Estimates for ideal, clean interfaces

Ag(111) on PdSi(011) (MnP structure) by surrogate r2SCAN+rVV10 (remark: this method has passed no lab check, and failed one on pairs that react) -> ideal work of separation (W$_{sep}$) 2.1 J/m²
C2/c Pd5B2(100) on Pm-3m HoRh(110) by surrogate r2SCAN+rVV10 -> separation work 3.16 J/m²
Al-terminated Ti$_2$AlN (0001) (211 MAX structure) covered by Hf (0001) by surrogate r2SCAN+rVV10 (remark: this method has passed no lab check, and failed one on pairs that react) -> ideal work of separation (W$_{sep}$) 3.61 J/m²
R-3 Mo3Te4(01-12) on Im-3m Fe(110) by surrogate r2SCAN+rVV10 -> separation work 1.44 J/m²
Ag (110)/PbTe (111) interface by surrogate r2SCAN+rVV10 (remark: this method failed a lab check: work of separation) -> separation work 0.89 J/m²
CoPt (101)/Rb$_2$S$_5$ (001) interface by surrogate r2SCAN+rVV10 (remark: this method failed a lab check: work of separation) -> separation work 1.68 J/m²
ScB$_{12}$ (110)/Ti$_2$GaN (0001) interface by surrogate r2SCAN+rVV10 -> separation work 5.77 J/m²
P6/mmm ScB2(11-20) on Im-3m Fe(110) by surrogate r2SCAN+rVV10 -> separation work 4.04 J/m²